{"formula": "InNaK2Sb2", "sg": "Cmce, orthorhombic", "case": "Mg dopant on a Na site", "xc": "ML-HSE06", "remark": "further charges may be stable", "(+1/0) donor level below the conduction band [eV]": 0.03}
{"formula": "BiP3O9", "sg": "P2_1/m, monoclinic", "case": "C dopant on a P site", "xc": "ML-r²SCAN with HSE06 band edges", "remark": "further charges may be stable", "(+1/0) donor level below the conduction band [eV]": 5.18}
{"formula": "Cd4TeS3", "sg": "Pmn2_1, orthorhombic", "case": "Fe dopant on a Cd site", "xc": "ML-HSE06", "remark": "further charges may be stable", "(+1/0) donor level below the conduction band [eV]": 1.22}
{"formula": "AlGa3O6", "sg": "P-1, triclinic", "case": "Si dopant on an Al site", "xc": "ML-HSE06", "remark": "further charges may be stable", "(+1/0) donor level below the conduction band [eV]": 0.00}